Task: estimate the ML-r2SCAN result for MnCrVO₄ (space group Imma, orthorhombic).
Answer: clamped-ion permittivity ε∞ computed with the r2SCAN functional 5.44

Q: What does ML-r2SCAN give for M-NdTaO₄ (at T = 300 K)?
A: The lattice thermal conductivity κl in the absence of isotopic disorder is 4.5 W/(m·K).

Task: estimate the ML-r2SCAN+rVV10 result for amorphous Ga38Si35Sn27 oxide (remark: a learned potential made the glass).
Answer: formation energy E_f -2.23 eV atom⁻¹

Task: estimate the ML-HSE06 + SOC result for In0.625Al0.375P/Al0.5625Ga0.4375As0.3125P0.6875 on GaP(001) (remark: this method failed a lab check).
Answer: Ev(In₀.₆₂₅Al₀.₃₇₅P) - Ev(Al₀.₅₆₂₅Ga₀.₄₃₇₅As₀.₃₁₂₅P₀.₆₈₇₅) 0.11 eV

Task: estimate the ML-r2SCAN+rVV10 result for amorphous 42.6Al₂O₃·45SiO₂·12.4B₂O₃ (remark: a learned potential made the glass).
Answer: density (d) 2.63 g/cm³

Q: What does an ML model of the study of adsorption in HSE06+D4 (starting from r2SCAN's structures) give for the (010) surface of Ca2AuZn3 (space group Fmmm)?
A: The O* adsorption energy ΔE_ads (hybrid DFT, HSE06+D4) is -1.68 eV.

Q: What does ML-r2SCAN give for PrZr3Sc9Ni13 (space group P42/mmc)?
A: The bulk elastic modulus is 116 GPa.

Task: estimate the ML-HSE06 result for a F-for-Se substitution in Rb₃GePSe₇ (space group P1̄, triclinic) (remark: further charges may be stable).
Answer: (+1/0) thermodynamic transition level above the valence band edge 1.26 eV

Task: estimate the ML-r2SCAN result for the (100) surface of Ag2FeSiSe4 (space group Pmn21).
Answer: IP 5.44 eV

Task: estimate the ML-r2SCAN+rVV10 result for RbSrNpRe3Br16 (space group R-3).
Answer: predicted energy gap 0.74 eV

Task: estimate the ML-r2SCAN result for Zn₂CuSi₁₅Pd₆Rh₃ (space group P6̄, hexagonal).
Answer: ΔEf -0.36 eV atom⁻¹

Q: What does ML-PBEsol give for LaPt6Sn6 (space group P6/mmm)?
A: The electrical resistivity at 300 K is 36.0 micro-ohm cm.

Task: estimate the ML-r2SCAN+rVV10 result for ZnGa₂As₂ (space group Pm, monoclinic).
Answer: ΔEf -0.27 eV atom⁻¹

Q: What does ML-r2SCAN give for a NbSn₂/InP(100) Schottky junction?
A: The specific interfacial energy is 0.75 J/m^2.

Task: estimate the ML-r2SCAN result for Y at infinite dilution in Zn (space group Pm3̄n, cubic).
Answer: solution enthalpy referenced to the pure solute element -0.58 eV

Task: estimate the ML-r2SCAN+U+rVV10 result for NaTl₂MnCl₆ (space group I4/m, tetragonal).
Answer: predicted energy gap 0.64 eV